Machine-learning estimates, not calculations

| Crystal | Method | Remark | Work of separation [J m⁻²] |
|---|---|---|---|
| iridium (111)–N-terminated molybdenum mononitride (11−20) interface | surrogate r2SCAN+rVV10 | this method has passed no lab check, and failed one on pairs that react | 2.62 |